Estimates, from a fitted model

For each compound: ML-estimated elastic constant C33 [GPa]; ML-estimated room-temperature thermal conductivity [W/mK]; ML-estimated volume per atom [Å³]
Ga<sub>2</sub>Cr = 156 12.1 14.82
GeSO<sub>3</sub> (R-3c, No. 167) = 46.9 3.54 14.62
InHO = 37.8 4.49 14.79
Mg<sub>0.029</sub>Hf<sub>0.029</sub>Al<sub>0.8478</sub>Ga<sub>0.0942</sub>N = 343 12.9 10.82
CdB<sub>2</sub>Pt<sub>5</sub> = 307 32.1 13.63
Zn<sub>0.029</sub>Zr<sub>0.0203</sub>Ti<sub>0.0087</sub>Al<sub>0.942</sub>N = 338 20.6 10.65
Sn<sub>2</sub>GaK<sub>5</sub>Te<sub>6</sub>S<sub>2</sub> = 39.1 0.57 34.2
SnYbNb = 138 5.5 22.7